Surrogate-model predictions

Formula; Theory; Remark; Interfacial work of separation [J m-2]
cubic TiIr₃(110) on an orthorhombic BaTiO₃(010) substrate; ML-estimated r2SCAN+rVV10; this method failed a lab check: work of separation; 2.27
R-3m B6O(10-11) on Fm-3m CaSe(100); ML-estimated r2SCAN+rVV10; -; 1.5